Estimates, from a fitted model

# ML-estimated bulk modulus B [gigapascals]; ML-estimated Debye temperature [K]; ML-estimated linear thermal expansion coefficient [10⁻⁶ K⁻¹]; ML-estimated melting temperature [kelvin]
AgDyTe2, 45 180 14 1400
Al$_{0.906}$Sn$_{0.028}$Fe$_{0.156}$Cu$_{0.91}$, 130 420 16 1100
CsTa3Te2O12, 76 300 8 1500
Cu3TeI10, 16 120 25 580
PrCuP$_{2}$, 100 330 14 1500
RuAs$_{2}$O$_{7}$, 63 400 8 1100
Fe0.3Mg0.7S2, 68 430 12 1200
Mn$_{0.06}$Ti$_{2.94}$Fe$_{1.1}$C$_{1.8}$, 190 580 9 2100
LiClO3, 27 350 44 500
TmSb$_{4}$P, 53 220 13 1000
Mg$_{2}$GeS$_{3}$O$_{13}$, 53 500 13 1100
Ru5N2, 300 420 8 1600
KYSe$_{2}$, 40 260 17 1700
LiSr$_{4}$ZrSb$_{3}$O$_{14}$, 130 470 11 2000
Hf$_{0.74}$Y$_{0.26}$O$_{1.9}$, 180 470 7.7 2600
HoP12Ru4, 180 560 7.3 1700
Ba$_{3}$Zn$_{3}$Te$_{2}$S$_{12}$, 34 240 16 1100
Li2SrO2 [P-3m1], 80 550 17 1800
Nd2Be2GeO7 [P-421m], 160 530 7.9 1900
CdSnSb$_{2}$, 48 200 5.8 680
Na3Bi3SbF15, 43 260 24 820
Ni$_{3.56}$Si$_{0.44}$, 200 460 12 1600
Fe3Si2, 180 490 13 1500
Si$_{0.56}$Ni$_{0.44}$O$_{2}$, 65 550 10 1300
Cl$_{3}$Sc$_{2}$, 33 310 23 1100
Tm0.98Lu0.02, 45 200 12 1800
FeIO [Pmmn], 34 210 18 1100
GdInCo$_{4}$, 130 310 13 1500
MnPtO, 170 290 8 1700
Al$_{0.48}$Ga$_{1.52}$O$_{3}$, 190 610 6.1 2000
Sc$_{0.6}$Fe$_{0.4}$F$_{3}$, 45 430 5.4 1300
Cr$_{2}$(MoO$_{3}$)$_{3}$, 190 590 6.4 1900